crystal, space group, system, functional, remark, result
Ni3Pt2CuCa2Sr, Cmcm, -, ML-LDA, -, incompressibility 104 GPa
Bi2Ba6AsP, P2_1/c, bismuth vacancy defect, ML-HSE06, further charges may be stable, (+1/0) thermodynamic transition level above the valence band edge 1.23 eV
"Ga3Cr on top of a-HfSiO4, with 2 interfacial O atoms per nm²", -, -, ML-r²SCAN, a learned potential made the glass, rigid work of separation 0.85 J m⁻²
(100) Be4Si9Pb4O26 surface, P1, -, ML-r2SCAN+rVV10, -, surface formation energy 0.85 J m⁻²
RhPt5CuY7S13, Cmcm, -, ML-HSE06, -, predicted energy band gap 0.00 eV
AgCrTe2, P-42_1m, nitrogen substituting for tellurium, ML-HSE06, further charges may be stable, acceptor ionization energy (0/-1) 0.04 eV
Al9Na, P4/nmm, -, ML-r²SCAN, -, ΔHf 0.04 eV per atom
Ag2MgSe3S, P1, -, ML-r2SCAN+rVV10, -, incompressibility 42.0 GPa